Surrogate-model predictions

- wurtzite GaN [P63mc], interstitial cobalt next to a nitrogen interstitial: estimated HSE06 binding energy for E_F pinned at mid-gap 0.73 eV
- wurtzite BeO, nearest-neighbor pair of Ti at a Be site and S on the O site: ML-predicted HSE06 energy released by the reaction S_O(0) + Ti_Be(0) → S_O–Ti_Be(0) 0.74 eV
- 4H-silicon carbide, C-site vanadium complexed with Si-site B: ML-estimated HSE06 (remark: shallow levels aren't counted) (2+/+) defect level below the bottom of the conduction band 3.03 eV
- hexagonal La2O3, complex of a N_O substitution and a Te_O substitution: ML-HSE06 binding energy (positive if they attract) (Fermi level at the conduction band's bottom) 0.19 eV
- cubic diamond (C), Mg on C's site next to Te on C's site: ML-predicted HSE06 energy released by the reaction Mg_C(0) + Te_C(+2) → Mg_C–Te_C(+2) 4.25 eV
- anatase (TiO2), Ag_Ti-H_i complex: ML-estimated HSE06 fixed-charge binding energy for Ag_Ti(-3) + H_i(+1) → Ag_Ti–H_i(-2) 0.59 eV
- rhombohedral LaAlO3, Al monovacancy and Ge occupying one Al site on neighbouring sites: ML-predicted HSE06 (remark: shallow levels aren't counted) +1/-2 level relative to the VBM 0.99 eV
- α-quartz SiO2, Be on Si's site next to Ga on Si's site: estimated HSE06 E_B (neutral) 1.52 eV
- alpha-Al2O3 [R-3c], Ge on the Al sublattice as a nearest neighbour of one Cu atom in an interstitial position: surrogate HSE06 (remark: shallow levels aren't counted) transition level below conduction band (0/-2) 1.04 eV
- bixbyite Sc2O3, Ba on the Sc sublattice immediately neighbouring the Mo_Sc substitutional defect: ML-estimated HSE06 binding energy associated with Ba_Sc(-1) + Mo_Sc(+2) → Ba_Sc–Mo_Sc(+1) 0.75 eV
- fluorite CeO2, 1NN complex of substitutional Sb on the Ce site with substitutional Ti on the Ce site: estimated HSE06 binding energy (positive if they attract) (Sb_Ce(+1) + Ti_Ce(0) → Sb_Ce–Ti_Ce(+1)) 0.35 eV
- HfO2 [Pca21], nearest-neighbor pair of interstitial Cr and Mn replacing a Hf atom: ML-estimated HSE06 (remark: shallow levels aren't counted) E(+2/+1) − E_VBM 1.94 eV
- bulk hexagonal BN, F on N's site next to In on B's site: ML-estimated HSE06 binding energy when E_F lies at the conduction band's bottom 3.25 eV
- tetragonal SrTiO3, Nb on Sr's site next to interstitial N: estimated HSE06 binding energy of the pair in charge state 0 0.74 eV
- Hf0.5Zr0.5O2 in hafnia's polar orthorhombic form, with Hf and Zr in alternate (001) planes, Y_Zr-Be_i pair: estimated HSE06 (remark: shallow levels aren't counted) transition level above valence band (+1/-1) 4.52 eV
- rock-salt MgO, nearest-neighbour configuration of Cl at a site normally held by O and one Zn atom in place of a host Mg atom: surrogate HSE06 pair binding energy (Cl_O(+1) + Zn_Mg(-1) + e⁻ → Cl_O–Zn_Mg(-1)) 1.26 eV
- AlN [P63mc], Ti interstitial with charge +3, wurtzite: ML-predicted r2SCAN rate-limiting migration barrier 2.15 eV
- β-Si3N4, 1NN complex of a single Zn atom replacing Si with Ag at a site normally held by Si: ML-predicted HSE06 (remark: shallow levels aren't counted) transition level above valence band (-1/-2) 1.49 eV
- InGaZnO4 [P2/m], complex formed by a substitutional Y impurity at the In site and a vanadium interstitial defect, chemically ordered alloy: surrogate HSE06 binding energy of the complex (Fermi level at the conduction band minimum, energy cost of separating the pair) 0.24 eV
- zinc-blende InP, As-on-In substitution next to an extra Co atom between lattice sites: estimated HSE06 complex binding energy for total charge +3 -0.63 eV
- SiGe, ordered as zinc blende (the real alloy is random), Sn_Ge-V_Si complex: ML-HSE06 complex binding energy, Sn_Ge(0) + v_Si(-1) → Sn_Ge–v_Si(-1) 0.71 eV
- ZnO [P63mc], Co_int carrying total charge +3, wurtzite: estimated HSE06 activation energy for migration 1.33 eV
- HfSiO4 [I41/amd], Bi migration by the interstitial mechanism, zircon-type, charge +1: ML-estimated r2SCAN rate-limiting migration barrier 0.39 eV
- bulk 2H-MoS2, Sr on Mo's site next to Zn on Mo's site: surrogate HSE06 binding energy, neutral complex from neutral partners 1.5 eV